Machine-learning estimates, not calculations

surrogate HSE06 hybrid DFT run on diamond cubic Si (Fd-3m), interstitial K next to interstitial Na (remark: shallow levels aren't counted) finished: transition level below conduction band (+2/+1) = 0.02 eV
ML-predicted HSE06 hybrid DFT run on monoclinic HfO2 (P21/c, no. 14), N_{O}–Mn_{i} pair (remark: shallow levels aren't counted) finished: transition level below conduction band (+1/0) = 2.57 eV
ML-HSE06 hybrid DFT run on monoclinic ZrO2 (P21/c), Ba on Zr's site next to La on Zr's site (remark: shallow levels aren't counted) finished: transition level below conduction band (0/-1) = 4.32 eV